Machine-learning estimates, not calculations

estimated r2SCAN+rVV10 run on Cmcm Pd3S(001) on P63/mmc Ru(10-10) finished: work of separation = 3.43 J/m²
estimated r2SCAN+rVV10 run on interface between Pd (001) and SiC (10−10) (4H type) (remark: this method failed its lab check) finished: work of separation = 3.53 J/m²
estimated r2SCAN+rVV10 run on film of rhombohedral Sb2Te3 (0001) on tetragonal ZnF2 (110) finished: work of separation = 0.28 J/m²
estimated r2SCAN+rVV10 run on film of orthorhombic BaPd (010) on cubic YbPd (110) finished: work of separation = 1.38 J/m²
estimated r2SCAN+rVV10 run on I4/mcm Ir3Si(101) on Fm-3m NdTe(100) finished: work of separation = 2.66 J/m²
estimated r2SCAN+rVV10 run on film of rhombohedral KDyS2 (10-14) on cubic CsF (110) finished: work of separation = 0.54 J/m²
estimated r2SCAN+rVV10 run on P6/mmm YCo5(10-10) on P-31m Ta2N(10-10) finished: work of separation = 4.39 J/m²
estimated r2SCAN+rVV10 run on film of orthorhombic Ti3B4 (001) on trigonal Ta2C (01-11) finished: work of separation = 4.05 J/m²
estimated r2SCAN+rVV10 run on film of cubic RuAl (100) on cubic BaF2 (111) (remark: this method failed a lab check: work of separation) finished: work of separation = 0.79 J/m²
estimated r2SCAN+rVV10 run on film of cubic Au (110) on cubic LiI (100) (remark: this method failed a lab check: work of separation) finished: work of separation = 0.61 J/m²
estimated r2SCAN+rVV10 run on film of tetragonal TaRu (111) on cubic SrPd2 (110) finished: work of separation = 3.61 J/m²
estimated r2SCAN+rVV10 run on film of tetragonal CdSnAs2 (110) on monoclinic SrBiO3 (010) finished: work of separation = 1.46 J/m²
estimated r2SCAN+rVV10 run on film of rhombohedral Pt3Te4 (0001) on hexagonal TaS2 (0001) finished: work of separation = 0.45 J/m²
estimated r2SCAN+rVV10 run on Fm-3m VN(100) on Fm-3m BaF2(111) (remark: this method failed a lab check: work of separation) finished: work of separation = 0.57 J/m²
estimated r2SCAN+rVV10 run on interface between Cu (001) and C-terminated antiperovskite-structured Ti3AlC (001) (remark: this method has passed no lab check, and failed one on pairs that react) finished: work of separation = 2.87 J/m²
estimated r2SCAN+rVV10 run on film of cubic NbRh3 (111) on cubic Na (110) finished: work of separation = 1.61 J/m²
estimated r2SCAN+rVV10 run on film of hexagonal FeSn (20-21) on hexagonal Co (0001) finished: work of separation = 3.06 J/m²
estimated r2SCAN+rVV10 run on film of monoclinic Ni3Sn4 (100) on trigonal PtS2 (0001) (remark: this method failed a lab check: work of separation) finished: work of separation = 1.53 J/m²
estimated r2SCAN+rVV10 run on Fm-3m LaTe(100) on Fm-3m Rh(111) finished: work of separation = 2.65 J/m²
estimated r2SCAN+rVV10 run on I4/mmm TiGa3(001) on Pm-3m YZn(100) finished: work of separation = 2.75 J/m²
estimated r2SCAN+rVV10 run on film of tetragonal BaMoO4 (001) on cubic BaO (100) finished: work of separation = 0.64 J/m²
estimated r2SCAN+rVV10 run on film of hexagonal Ti2AlC (0001) on hexagonal Zr5Ge3 (10-10) finished: work of separation = 3.96 J/m²
estimated r2SCAN+rVV10 run on film of tetragonal TaMoN (001) on 6H SiC (10-10) (remark: this method failed a lab check: work of separation) finished: work of separation = 2.07 J/m²
estimated r2SCAN+rVV10 run on Fm-3m Pt(100) on I4/mmm TiGa3(001) finished: work of separation = 4.88 J/m²